Surrogate-model predictions

Calculations on a Ti–Mn defect pair (Ti_Si–Mn_i) in Si with surrogate HSE06 (remark: shallow levels aren't counted) yield a (+/0) charge transition level below the CBM of 0.11 eV.

Calculations on a Br–Sn defect pair (Br_N–Sn_Si) in β-Si3N4 with surrogate HSE06 yield an E_b (energy cost of separating the pair) for Br_N^× + Sn_Si′′ -> (Br_N–Sn_Si)′′ of 1.18 eV.